Surrogate-model predictions

ML-HSE predicts that the (K_i + Fe_Hf) complex in monoclinic hafnium dioxide has a complex binding energy (positive means attraction) for Fe_Hf⁻ + K_i⁺ → (Fe_Hf-K_i)⁰ of 0.74 eV.

ML-HSE gives the (F_i + Va_Si) complex in 3C-carborundum a complex binding energy (positive means attraction) for Va_Si⁻ + F_i⁺ → (Va_Si-F_i)⁰ of 4.09 eV.